Approximate values: calculated results with some random noise added.

If approximate HSE06 is used for interstitial vanadium diffusion in diamond-cubic Si (charge state 0, unpaired electrons: 1) (remark: If the spin changes on the way, to 5 unpaired electrons, the barrier in r2SCAN could be as low as 1.18 eV; In HSE06 the form with 5 unpaired electrons is 0.09 eV lower, and its own barrier is 1.00 eV; If the spin changes on the way, to 3 unpaired electrons, the barrier in r2SCAN could be as low as 1.38 eV; If the spin changes on the way, to 3 unpaired electrons, the barrier in HSE06 could be as low as 1.12 eV), the resulting 3D migration barrier is 1.28 eV.
The approximate HSE06 migration barrier in the (0 0 1) plane for vanadium migration by the interstitial mechanism in SnO (P4/nmm, tetragonal, charge +3) (remark: The search reached its limit of time before it had tried every likely hop, so a lower path is likelier than usual; r2SCAN's barrier changed by +0.93 eV from the smaller supercell to the larger, so it may not be converged in the cell's size; The lowest form's or the saddle's largest moves, in the smaller cell and then in HSE06, add up to over 0.8 Å, so HSE06's value is less sure) is 1.3 eV.
For interstitial manganese diffusion in tetragonal SrTiO3 (charge state +3, unpaired electrons: 4), the 3D migration barrier expected from approximate r²SCAN is about 1.9 eV.
Approximate HSE06 3D migration barrier for interstitial bromine diffusion in diamond-cubic Ge (charge state +1): about 1.72 eV.
The approximate r²SCAN prediction for the migration energy along [0 0 1] of interstitial manganese diffusion in β-Si3N4 (charge state 0, unpaired electrons: 3) is 0.84 eV.
